Neural-network predictions (not calculations)

CdNa2Cl4(001) surface (I4/mmm, tetragonal), from the bulk band edges by ML-r2SCAN+rVV10 -> IP 7.09 eV
AlBO3 (R-3c), (10-14) surface, from the bulk band edges by ML-hybrid DFT (HSE06) -> IP 9.23 eV
Mo12I12BN8Tl (P-1), (100) surface, from the bulk band edges by ML-hybrid DFT (HSE06) -> IP 5.53 eV
In2Ba2P3(10-1) surface (C2/m, monoclinic), from the bulk band edges by ML-r2SCAN+rVV10 -> IP 3.29 eV